Output of a DFT surrogate (not calculations):

When GaNaTe4Zn2 (101) in I-42m, no. 121 (from the bulk band edges) is calculated with ML-DFT-HSE06, the ionisation energy is 5.36 eV.